README: all listed values are machine-learned estimates of what the stated method would give and should not be cited as calculations or measurements. Some random noise has been added.

The ML-predicted HSE06 prediction for the pair binding energy for neutral pair from neutral constituents (energy cost of separating the pair) of S on N's site next to interstitial vanadium in beta-Si3N4 (P63/m) is about 0.5 eV.
Our ML-predicted HSE06 estimate of the binding energy for neutral pair from neutral constituents (energy released on pairing) for a F-for-O substitution neighboring a Ru-for-In substitution in bixbyite indium oxide (Ia-3, #206) is about -0.5 eV.
The ML-predicted HSE06 data give the binding energy (positive if they attract) (between neutral defects) for a substitutional Zr impurity at the Sn site neighboring an interstitial Nb atom in α-tin(II) oxide (P4/nmm) as about -0.8 eV.
The ML-predicted HSE06 result for the association energy (energy released on pairing, with all species neutral) of substitutional carbon on the W site in the first coordination shell of a single chlorine atom replacing Se in 1L WSe$_{2}$ is 2.43 eV.
The ML-predicted HSE06 data give the association energy for neutral pair from neutral constituents (energy released on pairing) for a nearest-neighbor Au_Y–Zr_i pair in cubic yttrium oxide (Ia-3, No. 206) as 7.9 eV.
The ML-predicted HSE06 result for the pairing energy (neutral pair from neutral constituents, positive = bound) of cobalt substituting for zirconium adjacent to the platinum interstitial in monoclinic ZrO₂ (P2₁/c) is about 5.48 eV.
With the ML-predicted HSE06 functional, the binding energy of the complex (neutral pair from neutral constituents, energy released on pairing) for the silicon-iron pair (Si$_\text{O}$–Fe$_\text{i}$) in m-hafnia works out to 2.7 eV.
Within the ML-predicted HSE06 approximation, the binding energy (positive if they attract) (between neutral defects) for a Ta substitutional on Be neighboring a Te substitutional on O in wurtzite BeO (P6_3mc, no. 186) takes the value 0.14 eV.
